Neural-network predictions for materials that may not exist:

ML-r2SCAN shifted to the HSE06 gap gives SrSn(OH)6 in P21/c a birefringence in the long-wavelength limit of 0.015.

ML-r2SCAN+rVV10 shifted to the HSE06 gap gives La2H2I3Cl in P3m1 a birefringence in the long-wavelength limit of 0.05.

ML-r2SCAN shifted to the HSE06 gap predicts that Ag4Zr7S16 in R3m has a birefringence in the long-wavelength limit of 0.04.

ML-r2SCAN+U shifted to the HSE06 gap predicts that PbAc3Cr3TiO12 in P2/c has a birefringence in the long-wavelength limit of 0.06.

ML-r2SCAN shifted to the HSE06 gap predicts that Na2LiP in P63/mmc has a birefringence in the long-wavelength limit of 0.07.

ML-r2SCAN+rVV10 shifted to the HSE06 gap gives BaRa3Sb2IBr in P-1 a birefringence in the long-wavelength limit of 0.07.

ML-r2SCAN shifted to the HSE06 gap gives manganese(III) phosphate in Pnma a birefringence in the long-wavelength limit of 0.14.

ML-r2SCAN shifted to the HSE06 gap gives La2YbSmCrS7 in I-42d a birefringence in the long-wavelength limit of 0.17.

ML-r2SCAN shifted to the HSE06 gap predicts that SrPdO3 in Pnma has a birefringence in the long-wavelength limit of 0.12.

ML-r2SCAN shifted to the HSE06 gap + SOC predicts that Sc2In4S9 in P-3c1 has a birefringence in the long-wavelength limit of 0.03.

ML-r2SCAN shifted to the HSE06 gap predicts that CuSb(CO4)2 in P21/m has a birefringence in the long-wavelength limit of 0.8.

ML-r2SCAN+rVV10 shifted to the HSE06 gap gives SeF5 in I4/m a birefringence in the long-wavelength limit of 0.11.

ML-r2SCAN shifted to the HSE06 gap gives BiBCr2S6 in P21/m a birefringence in the long-wavelength limit of 0.21.

ML-r2SCAN+rVV10 shifted to the HSE06 gap predicts that RbCuZnSe2 in Cmme has a birefringence in the long-wavelength limit of 0.09.

ML-r2SCAN+U shifted to the HSE06 gap gives Li2ZnSnF8 in C2 a birefringence in the long-wavelength limit of 0.018.

ML-r2SCAN+U shifted to the HSE06 gap gives VHNb2O7 in P21 a birefringence in the long-wavelength limit of 0.11.